Estimated by a model fitted to DFT

PbSb$_2$O$_6$(11$\bar{2}$0) on top of cubic LaAlO$_3$(110)
functional: ML-estimated r²SCAN+rVV10
W$_{sep}$: 2.4 J m⁻²

Sr$_3$SnO(100) on top of Na$_2$HgO$_2$(001)
functional: ML-estimated r²SCAN+rVV10
remark: this method failed a lab check: work of separation
W$_{sep}$: 0.94 J m⁻²

Co$_2$Al$_9$(001) on top of TiRe(100)
functional: ML-estimated r²SCAN+rVV10
W$_{sep}$: 5.35 J m⁻²

Zr$_3$O(10$\bar{1}$1) on top of ZnAl$_2$Se$_4$(100)
functional: ML-estimated r²SCAN+rVV10
remark: this method failed a lab check: work of separation
W$_{sep}$: 1.77 J m⁻²

Cr(100) on top of NaI(110)
functional: ML-estimated r²SCAN+rVV10
remark: this method failed a lab check: work of separation
W$_{sep}$: 0.49 J m⁻²

HfSiS(001) on top of YP(100)
functional: ML-estimated r²SCAN+rVV10
W$_{sep}$: 0.51 J m⁻²

Ni(111) on top of ZrS(001)
functional: ML-estimated r²SCAN+rVV10
W$_{sep}$: 2.05 J m⁻²

P6/mmm TaB2(10-12) on Im-3m Mo(100)
functional: ML-estimated r²SCAN+rVV10
W$_{sep}$: 5.83 J m⁻²

Fe(100) on top of ilmenite-type CaSnO$_3$(10$\bar{1}$4)
functional: ML-estimated r²SCAN+rVV10
remark: this method failed a lab check: work of separation
W$_{sep}$: 1.83 J m⁻²

VRh$_3$(100) on top of MoP(0001)
functional: ML-estimated r²SCAN+rVV10
W$_{sep}$: 5.85 J m⁻²

Be(0001) on top of hexagonal CdS(10$\bar{1}$0)
functional: ML-estimated r²SCAN+rVV10
remark: this method failed a lab check: work of separation
W$_{sep}$: 0.92 J m⁻²

LaCuO$_3$(11$\bar{2}$0) on top of RbCaF$_3$(110)
functional: ML-estimated r²SCAN+rVV10
remark: this method failed a lab check: work of separation
W$_{sep}$: 0.91 J m⁻²